# Properties predicted by machine learning for known or invented materials

Within ML-r2SCAN+rVV10, Al–Si–O–N glass (26.6 at.% Al, 12 at.% Si, 56.5 at.% O and 4.9 at.% N) (remark: a learned potential made the glass) is found to have a Young's modulus of 134 GPa.

Si28Al3.9Sr3.2O65 glass was studied in ML-r2SCAN+rVV10 (remark: a learned potential made the glass), where its Young's modulus equals 67 GPa.

Within ML-r2SCAN+rVV10, amorphous Si92N4B4 at 2.336 g/cm³ (remark: a learned potential made the glass) is found to have a Young's modulus of 120 GPa.

Within ML-r2SCAN+rVV10, amorphous Nb58In32Si10 oxide (remark: a learned potential made the glass) is found to have a Young's modulus of 79 GPa.

Ge22.7Sn10.7O66.7 glass was studied in ML-r2SCAN+rVV10 (remark: a learned potential made the glass), where its Young's modulus equals 65 GPa.

Hf14.8Nb14.5Zr1.5O69.1 glass was studied in ML-r2SCAN+rVV10 (remark: a learned potential made the glass), where its Young's modulus equals 107 GPa.

Within ML-r2SCAN+rVV10, Te25.1In4.6W3.3O67 glass (remark: a learned potential made the glass) is found to have a Young's modulus of 48.5 GPa.

InGeTeSe glass (atomic ratio In:Ge:Te:Se = 38:25:31:6) was studied in ML-r2SCAN+rVV10 (remark: a learned potential made the glass), where its Young's modulus equals 36.8 GPa.

amorphous Ti81Al19 oxide was studied in ML-r2SCAN+rVV10 (remark: a learned potential made the glass), where its Young's modulus equals 131 GPa.

Within ML-r²SCAN, MoHfCo glass (atomic ratio Mo:Hf:Co = 64:26:10) (remark: a learned potential made the glass; the modulus is about 15% above a fully relaxed glass's) is found to have a Young's modulus of 128 GPa.

Within ML-r2SCAN+rVV10, Hf–Lu–Si–O–N glass (22.2 at.% Hf, 12.1 at.% Lu, 6 at.% Si, 29.8 at.% O and 29.8 at.% N) (remark: a learned potential made the glass) is found to have a Young's modulus of 146 GPa.

WTeS glass (atomic ratio W:Te:S = 11:61:28) was studied in ML-r2SCAN+rVV10 (remark: a learned potential made the glass), where its Young's modulus equals 20.5 GPa.

Within ML-r2SCAN+rVV10, Si24.9Te6.8Sr2.4O65.9 glass (remark: a learned potential made the glass) is found to have a Young's modulus of 57 GPa.

FeWB glass (atomic ratio Fe:W:B = 45:20:35) was studied in ML-r²SCAN (remark: a learned potential made the glass; the modulus is about 15% above a fully relaxed glass's), where its Young's modulus equals 228 GPa.

Within ML-r2SCAN+rVV10, Sn16.5Ge8.1In6.3Ga4.2O64.9 glass (remark: a learned potential made the glass) is found to have a Young's modulus of 111 GPa.

Within ML-r²SCAN, InLuW glass (atomic ratio In:Lu:W = 73:21:6) (remark: a learned potential made the glass; the modulus is about 15% above a fully relaxed glass's) is found to have a Young's modulus of 54 GPa.

FeYB glass (atomic ratio Fe:Y:B = 70:7:23) was studied in ML-r²SCAN (remark: a learned potential made the glass; the modulus is about 15% above a fully relaxed glass's), where its Young's modulus equals 150 GPa.

Within ML-r2SCAN+rVV10, Ti23.4Bi8.1W2.4O66.1 glass (remark: a learned potential made the glass) is found to have a Young's modulus of 92 GPa.

Within ML-r²SCAN, amorphous Zr75Al25 (remark: a learned potential made the glass; the modulus is about 15% above a fully relaxed glass's) is found to have a Young's modulus of 88 GPa.

Within ML-r²SCAN, CoNiGe glass (atomic ratio Co:Ni:Ge = 59:23:18) (remark: a learned potential made the glass; the modulus is about 15% above a fully relaxed glass's) is found to have a Young's modulus of 133 GPa.

Within ML-r2SCAN+rVV10, InSbSe glass (atomic ratio In:Sb:Se = 20:31:49) (remark: a learned potential made the glass) is found to have a Young's modulus of 28.2 GPa.

Na30.9B21.5O47.6 glass was studied in ML-r2SCAN+rVV10 (remark: a learned potential made the glass), where its Young's modulus equals 39.1 GPa.

SiC:H glass (55 at.% Si, 28 at.% C and 17 at.% H, 2.660 g/cc) was studied in ML-r2SCAN+rVV10 (remark: a learned potential made the glass), where its Young's modulus equals 188 GPa.

FeNiBP glass (atomic ratio Fe:Ni:B:P = 59:9:19:13) was studied in ML-r²SCAN (remark: a learned potential made the glass; the modulus is about 15% above a fully relaxed glass's), where its Young's modulus equals 167 GPa.

amorphous Ge51Te26Se23 was studied in ML-r2SCAN+rVV10 (remark: a learned potential made the glass), where its Young's modulus equals 30.8 GPa.

Within ML-r²SCAN, MoZr glass (atomic ratio Mo:Zr = 56:44) (remark: a learned potential made the glass; the modulus is about 15% above a fully relaxed glass's) is found to have a Young's modulus of 96 GPa.

Sn–Mg–Y–B–O–N glass (26.6 at.% Sn, 7.7 at.% Mg, 4 at.% Y, 2 at.% B, 38.8 at.% O and 20.9 at.% N) was studied in ML-r2SCAN+rVV10 (remark: a learned potential made the glass), where its Young's modulus equals 118 GPa.

amorphous Pt14Se52Te34 was studied in ML-r2SCAN+rVV10 (remark: a learned potential made the glass), where its Young's modulus equals 20.5 GPa.

Ti28Sc2.7Ta2.7O66.7 glass was studied in ML-r2SCAN+rVV10 (remark: a learned potential made the glass), where its Young's modulus equals 122 GPa.

amorphous Si62Al22Ca16 oxynitride with 10% N was studied in ML-r2SCAN+rVV10 (remark: a learned potential made the glass), where its Young's modulus equals 88 GPa.

Within ML-r²SCAN, FeCoP glass (atomic ratio Fe:Co:P = 49:41:10) (remark: a learned potential made the glass; the modulus is about 15% above a fully relaxed glass's) is found to have a Young's modulus of 155 GPa.

InGeTe glass (atomic ratio In:Ge:Te = 26:6:68) was studied in ML-r2SCAN+rVV10 (remark: a learned potential made the glass), where its Young's modulus equals 23.9 GPa.